Estimated by a model fitted to DFT

Crystal, Space group, Case, Method, Remark, Result
monoclinic ZrO2, P21/c, interstitial F next to interstitial Mn, surrogate hybrid DFT (HSE06), shallow levels aren't counted, (0/-1) level relative to the valence band maximum 3.76 eV
m-HfO2, -, Mo_Hf-Li_i complex, estimated hybrid DFT (HSE06), shallow levels aren't counted, (+3/+2) level relative to the valence band maximum 2.41 eV
diamond cubic Si, Fd-3m, Be_i-N_i complex, ML-estimated hybrid DFT (HSE06), shallow levels aren't counted, (+1/-1) level relative to the valence band maximum 1.03 eV
alpha-GaN, -, C_Ga-P_Ga complex, ML-predicted hybrid DFT (HSE06), shallow levels aren't counted, (+3/+1) level relative to the valence band maximum 2.26 eV
rutile GeO2, P42/mnm, As on O's site next to La on Ge's site, surrogate hybrid DFT (HSE06), shallow levels aren't counted, (-1/-2) level relative to the valence band maximum 2.95 eV
InGaZnO4, P2/m, "Ge_Ga-N_i complex, ordered alloy structure", ML-estimated hybrid DFT (HSE06), shallow levels aren't counted, (+1/0) level relative to the valence band maximum 1.74 eV
2H-AlN, -, Ge_Al-Sn_Al complex, surrogate hybrid DFT (HSE06), shallow levels aren't counted, (0/-2) level relative to the valence band maximum 4.92 eV
zinc-blende SiC, -, K_C-O_Si complex, ML-hybrid DFT (HSE06), shallow levels aren't counted, (+1/0) level relative to the valence band maximum 1.43 eV
zinc-blende GaP, -, V_P-K_i complex, estimated hybrid DFT (HSE06), shallow levels aren't counted, (+2/0) level relative to the valence band maximum 0.8 eV
C, Fd-3m, Ga on C's site next to Si on C's site, surrogate hybrid DFT (HSE06), shallow levels aren't counted, (0/-1) level relative to the valence band maximum 2.72 eV